These calculated values have been blurred a little, so none is exact.

The approximate r2SCAN value of the migration barrier (within the (0 0 1) plane) for interstitial tin diffusion in wurtzite GaN (q=+4) (remark: In r2SCAN a form with the displaced host atom further from the guest, or the host further rearranged, lies up to 0.5 eV below the lowest compact form) is about 1.84 eV.
In the approximate r2SCAN description of interstitial Cu at the Si0.75Ge0.25/Si(110) interface (1.19×10¹⁴ per cm²) (remark: the alloy is an ordered stand-in), the partition energy (inside Si0.75Ge0.25 less inside Si) is about 0.00 eV.
Using approximate r2SCAN, we find that the segregation energy per defect for a Ru (10-13) grain boundary with interstitial C at site 1 and substitutional S at the loose site is about -0.98 eV.
For the metastable transition level below conduction band (+1/0) of the hydrogen-vacancy pair (H_i–V_Te) in cubic ZnTe (F-43m) (remark: v_Te–H_i can rearrange into a lower defect), approximate HSE06 yields about 0.14 eV.
For the hexagonal WC(10-10)/cubic NiAl(110) interface, approximate r²SCAN+rVV10 gives the work of separation as 4.0 J/m².
The energy relative to the main interface site (in place of N, in the fourth atomic layer of GaN) that approximate HSE06 assigns to Te in place of N at the interface of Al0.25Ga0.75N on GaN(0001) (2.85×10¹⁴ per cm²) is 0.0 eV.
The approximate HSE06 data give the segregation energy (from the interior of In0.5Ga0.5P) for N in place of P at the interface of In0.5Al0.5P on In0.5Ga0.5P(001) (1.55×10¹⁴ per cm²) as about -0.5 eV.
The metastable transition level below conduction band (0/-1) obtained with approximate HSE06 for the nitrogen-aluminum pair (N_O–Al_Ge) in rutile GeO2 (P4_2/mnm) is 3.69 eV.
Approximate HSE06 predicts the binding energy (positive if they attract) (between neutral defects) for the hydrogen-vacancy pair (H_i–V_O) in hexagonal La2O3 (P-3m1) (remark: the atom fills the vacancy) to be 3.42 eV.
Here the segregation energy (from the interior of Si) for a substitutional B impurity (Ge or Si site) at the Si0.75Ge0.25-on-Si(001) interface (1.69×10¹⁴ per cm²) (remark: the alloy is an ordered stand-in) is given by approximate HSE06 as -0.03 eV.
If you need the transition level below conduction band (+6/+4) for the sulfur-magnesium pair (S_O–Mg_Hf) in baddeleyite-type HfO2 (remark: Mg_Hf–S_O(+6) may not be converged; Mg_Hf–S_O(+4) may not be converged), approximate HSE06 gives 4.9 eV.
For F migration by the vacancy mechanism in ZrSiO4 (I41/amd, zircon-type, on O's site, paired with a vacancy of O, charge +1) (remark: At the highest saddle the closed shell isn't the lowest electronic state), the migration barrier (in all three dimensions) expected from approximate HSE06 is about 4.7 eV.
Q: What is the approximate r2SCAN shift of the band offsets (Si less Si0.75Ge0.25) for C substituting for Ge or Si at the Si/Si0.75Ge0.25(001) interface (0.41×10¹⁴ per cm²) (remark: the alloy is an ordered stand-in)? A: 0.0 eV.
